| formula | theory | remark | result |
|---|---|---|---|
| a-Ga0.09Ge0.11Se0.8 | ML-r2SCAN+D3 | a learned potential made the glass | formation energy per atom (ΔEf) -0.14 eV atom⁻¹ |
| Cl solute in Al at 700 K | ML-r2SCAN meta-GGA | - | GB segregation free energy -1.40 eV |
| YI3 homobilayer | ML-r2SCAN+rVV10 | this method failed a lab check | separation work 0.171 J/m² |
| C2/m Ni3Sn4(100) on P63mc ZnO(11-20) | ML-r2SCAN+rVV10 with HSE06 band edges | this method failed a lab check | Ec − EF at the interface 0.16 eV |